Estimated by a model fitted to DFT

surrogate r²SCAN+rVV10 gives Mo₃Te₄ (10-11) on a Ta₆S (10-1) substrate a work of separation W_sep of 1.83 J/m². surrogate r²SCAN+rVV10 gives cobalt monosilicide (110) on a lanthanum zirconate (110) substrate (remark: this method failed a lab check: work of separation) a work of separation W_sep of 1.06 J/m². surrogate r²SCAN+rVV10 gives diplatinum silicide (100) on a Ti₂AlC (0001) substrate a work of separation W_sep of 4.6 J/m². surrogate r²SCAN+rVV10 predicts that Pm-3m ScRh3(110) on P63/mmc Ti2GaN(0001) has a work of separation W_sep of 5.33 J/m². surrogate r²SCAN+rVV10 predicts that C2/c Ta6S(10-1) on P-3m1 Ti2O(0001) has a work of separation W_sep of 4.13 J/m². surrogate r²SCAN+rVV10 gives P63/mmc ScAl3C3(0001) on P-3m1 Nd2O3(0001) a work of separation W_sep of 1.66 J/m². surrogate r²SCAN+rVV10 gives ditungsten carbide (010) on a magnesium cyanamide (01-12) substrate (remark: this method failed a lab check: work of separation) a work of separation W_sep of 1.58 J/m². surrogate r²SCAN+rVV10 predicts that hexagonal niobium nitride (10-10) on an YCuS₂ (100) substrate (remark: this method failed a lab check: work of separation) has a work of separation W_sep of 0.33 J/m².